Machine-learning estimates, not calculations

formula  symmetry  system  theory  result
anatase O₂Ti  I4₁/amd  defect pair of La substituting for Ti and the F interstitial  ML-predicted HSE06  E_b for La_Ti (q = -1) + Fᵢ (q = -1) ⇌ (La_Ti-Fᵢ) (q = -2) (energy cost of separating the pair) 0.42 eV
AsGa  -  defect pair of B substituting for Ga and Sr substituting for Ga  ML-estimated HSE06  E_b for B_Ga (q = 0) + Sr_Ga (q = -1) ⇌ (B_Ga-Sr_Ga) (q = -1) (energy cost of separating the pair) 0.34 eV
ZnTe  F-43m  Cu on Zn's site next to interstitial Mn  ML-HSE06  E_b for E_F at the CBM (energy cost of separating the pair) 0.14 eV
HfO₄Si  I4₁/amd  defect pair of N substituting for O and Ta substituting for Si  ML-estimated HSE06  E_b for N_O (q = -1) + Ta_Si (q = -1) ⇌ (N_O-Ta_Si) (q = -2) (energy cost of separating the pair) -0.18 eV
zircon-type O₄SiZr  -  defect pair of Al substituting for Si and Hf substituting for Si  ML-predicted HSE06  E_b for Al_Si (q = +1) + Hf_Si (q = +1) ⇌ (Al_Si-Hf_Si) (q = +2) (energy cost of separating the pair) 0.11 eV
Si  -  defect pair of the O interstitial and the O interstitial  ML-HSE06  E_b for Oᵢ (q = 0) + Oᵢ (q = 0) ⇌ (Oᵢ-Oᵢ) (q = 0) (energy cost of separating the pair) 0.64 eV
bixbyite O₃Y₂  -  defect pair of C substituting for O and Hf substituting for Y  ML-estimated HSE06  E_b for C_O (q = +6) + Hf_Y (q = +1) ⇌ (C_O-Hf_Y) (q = +7) (energy cost of separating the pair) -1.32 eV
diamond (C)  -  defect pair of Be on a lattice site and the N interstitial  ML-HSE06  E_b for Be_C (q = 0) + Nᵢ (q = +1) ⇌ (Be_C-Nᵢ) (q = +1) (energy cost of separating the pair) 4.96 eV
rhombohedral AlLaO₃  R-3c  defect pair of Ga substituting for Al and Sr substituting for Al  ML-HSE06  E_b for E_F at the VBM (energy cost of separating the pair) -0.07 eV
β-Ga2O3  C2/m  Li on Ga's site next to interstitial Ga  estimated HSE06  E_b for E_F at midgap (energy cost of separating the pair) 4.16 eV
monoclinic HfO₂  P2₁/c  defect pair of La substituting for Hf and a Hf-site vacancy  ML-HSE06  E_b for E_F at the CBM (energy cost of separating the pair) -0.21 eV
OZn  -  defect pair of Sb substituting for Zn and the Li interstitial  ML-predicted HSE06  E_b for Sb_Zn (q = +1) + Liᵢ (q = +1) ⇌ (Sb_Zn-Liᵢ) (q = +2) (energy cost of separating the pair) -0.47 eV
AlN  -  defect pair of In substituting for Al and Ti substituting for Al  estimated HSE06  E_b for E_F at midgap (energy cost of separating the pair) 0.02 eV
alpha-Al2O3  R-3c  Na on Al's site next to Zr on Al's site  estimated HSE06  E_b for Na_Al (q = +1) + Zr_Al (q = +1) ⇌ (Na_Al-Zr_Al) (q = +2) (energy cost of separating the pair) 0.11 eV
beta-Si3N4  P63/m  Ga on Si's site next to Zr on Si's site  ML-HSE06  E_b for Ga_Si (q = 0) + Zr_Si (q = 0) ⇌ (Ga_Si-Zr_Si) (q = 0) (energy cost of separating the pair) 0.08 eV
3C-CSi  -  defect pair of As substituting for C and Ti substituting for C  ML-predicted HSE06  E_b for As_C (q = +1) + Ti_C (q = +2) ⇌ (As_C-Ti_C) (q = +3) (energy cost of separating the pair) -0.42 eV
tetragonal GeO₂  -  defect pair of Ga substituting for O and P substituting for O  ML-predicted HSE06  E_b for neutral pair from neutral constituents (energy cost of separating the pair) 2.16 eV
molybdenite (MoS₂)  P6₃/mmc  defect pair of N substituting for S and the Li interstitial  surrogate HSE06  E_b for N_S (q = -1) + Liᵢ (q = +1) ⇌ (N_S-Liᵢ) (q = 0) (energy cost of separating the pair) 0.88 eV
zinc-blende Si₀.₅Ge₀.₅  -  defect pair of Au substituting for Ge and the Na interstitial, ordered alloy  estimated HSE06  E_b for E_F at the CBM (energy cost of separating the pair) 1.01 eV
zinc-blende SZn  -  defect pair of a S-site vacancy and the vanadium interstitial  ML-predicted HSE06  E_b for V_S (q = +2) + vanadiumᵢ (q = +2) ⇌ (V_S-vanadiumᵢ) (q = +4) (energy cost of separating the pair) -1.21 eV
monoclinic O₂Zr  -  defect pair of Al substituting for Zr and Mn substituting for Zr  surrogate HSE06  E_b for Al_Zr (q = -1) + Mn_Zr (q = -1) ⇌ (Al_Zr-Mn_Zr) (q = -2) (energy cost of separating the pair) 0.06 eV
bixbyite In₂O₃  -  defect pair of Be substituting for In and N substituting for O  ML-estimated HSE06  E_b for Be_In (q = -1) + N_O (q = +2) ⇌ (Be_In-N_O) (q = +1) (energy cost of separating the pair) 2.08 eV
alpha-quartz O₂Si  P3₂21  defect pair of Be substituting for Si and P substituting for O  estimated HSE06  E_b for Be_Si (q = -2) + P_O (q = -1) ⇌ (Be_Si-P_O) (q = -3) (energy cost of separating the pair) -1.36 eV
InGaZnO4  P2/m  Sn on Zn's site next to interstitial N, an ordered alloy  surrogate HSE06  E_b for Sn_Zn (q = +2) + Nᵢ (q = 0) ⇌ (Sn_Zn-Nᵢ) (q = +2) (energy cost of separating the pair) -0.05 eV